The following values are all machine-learning estimates of the named functional's results, rather than calculations or measurements. Some random noise has been added.

The surrogate HSE06 hybrid DFT value of the binding energy (positive if they attract) (between neutral defects) for Ca on Mo's site next to interstitial Zn in 2H-MoS2 (P63/mmc) is about 1.8 eV.
When the Pd–Zn complex (Pd<sub>i</sub>–Zn<sub>i</sub>) in rutile germanium(IV) oxide (P4<sub>2</sub>/mnm) is treated with surrogate HSE06 hybrid DFT, the binding energy (positive if they attract) (between neutral defects) is about 0.71 eV.
Surrogate HSE06 hybrid DFT pair binding energy (energy of the isolated neutral defects minus that of the neutral pair) for a complex of a single platinum adatom and a single tungsten adatom at nearest-neighbour separation in single-layer MoS2: 1.62 eV.
The entry for substitutional H on the O site adjacent to substitutional Te on the O site in ordered Hf$_{0.5}$Zr$_{0.5}$O$_{2}$ (#7, an ordered alloy) records the surrogate HSE06 hybrid DFT binding energy (positive if they attract) (between neutral defects) as about 0.7 eV.
Property: binding energy (positive if they attract) (between neutral defects); system: the Cu-Cl pair (Cu_i–Cl_i) in zinc-blende SZn (F-43m); surrogate HSE06 hybrid DFT value: 3.21 eV.
Property: pair binding energy for neutral pair from neutral constituents (isolated defects minus complex); system: O-site H paired with Sn-site Ta in α-tin monoxide; surrogate HSE06 hybrid DFT value: about 0.1 eV.
Surrogate HSE06 hybrid DFT binding energy Eb for neutral pair from neutral constituents (> 0 is attractive) for an Au–vacancy defect pair (Au(Si)–V(Si)) in 4H-SiC (P6_3mc): 1.2 eV.
In the case of a Te–Pd defect pair (Te_S–Pdᵢ) in zincblende zinc monosulfide, the binding energy for neutral defects (positive means attraction) from surrogate HSE06 hybrid DFT is 0.24 eV.
System: palladium incorporated on the silicon sublattice next to selenium incorporated on the oxygen sublattice in sinoite (disilicon dinitride oxide); functional: surrogate HSE06 hybrid DFT; complex binding energy for neutral defects (> 0 is attractive): about 1.9 eV.
In the case of the zirconium adatom and arsenic at a site normally held by Se in adjacent positions in the single-layer MoSe2 lattice, the pair binding strength (energy by which the neutral pair lies below its separate neutral constituents) from surrogate HSE06 hybrid DFT is about 1.2 eV.
In surrogate HSE06 hybrid DFT, the binding energy (positive if they attract) (between neutral defects) associated with Pt on Al's site next to interstitial Mo in theta-Al2O3 (C2/m) is 3.3 eV.
Checked the surrogate HSE06 hybrid DFT defect-pair binding energy (all species neutral, positive for attraction) for a defect pair in single-layer MoS2 with the Ag_Mo substitutional defect next to an extra zirconium atom on the monolayer and got 5.8 eV.
For the Eb (neutral pair from neutral constituents, positive means attraction) of copper at an interstitial site neighboring calcium on the yttrium site in cubic Y2O3 (Ia-3), surrogate HSE06 hybrid DFT yields 5.1 eV.
For a system consisting of the niobium adatom with the selenium-on-S substitution as its nearest neighbour in single-layer MoS2, the surrogate HSE06 hybrid DFT binding energy (neutral pair relative to its separate neutral parts, positive if bound) is 0.5 eV.
